Machine-learning estimates for known or invented materials (not calculations)

Calculations on the (101) YOF surface (P4/nmm) (from the bulk band edges) with ML-DFT-r2SCAN yield an ionisation energy of 6.34 eV.